Neural-network predictions:

| crystal | functional | remark | predicted Tauc gap [eV] |
|---|---|---|---|
| amorphous Si71Li20Al9 oxide | ML-r2SCAN with HSE06's shift | a learned potential made the glass; this method failed a lab check | 7.1 |
| non-crystalline Se₅₂Te₄₄Si₄ | ML-r2SCAN with HSE06's shift | a learned potential made the glass; this method failed a lab check | 0.8 |
| non-crystalline Mg₀.₈₇Si₀.₁₃O₀.₇₇N₀.₂₄ | ML-r2SCAN with HSE06's shift | a learned potential made the glass; this method failed a lab check | 3.5 |
| non-crystalline Ta₂O₅-ZrO₂-TiO₂ (molar ratio 68.1:20.2:11.8) | ML-r2SCAN with HSE06's shift | a learned potential made the glass; this method failed a lab check | 4.6 |
| non-crystalline Se₄₃Si₃₃Ge₂₄ | ML-r2SCAN with HSE06's shift | a learned potential made the glass; this method failed a lab check | 1.3 |
| amorphous Si58B42 oxynitride with 74% N | ML-r2SCAN with HSE06's shift | a learned potential made the glass; this method failed a lab check | 4.5 |
| non-crystalline SiO₂-P₂O₅-B₂O₃ (molar ratio 80.2:11.4:8.4) | ML-r2SCAN with HSE06's shift | a learned potential made the glass; this method failed a lab check | 7.9 |
| amorphous Hf47Al37Sc8Si8 oxide | ML-r2SCAN with HSE06's shift | a learned potential made the glass; this method failed a lab check | 5.8 |